Properties predicted by machine learning for materials that may not exist (not first-principles results)

When SrI2 (strontium iodide) (space group No. 1) (calculated at 300 K) is calculated with ML-r²SCAN+rVV10, the κL (isotopically pure) is 0.53 W/(m·K).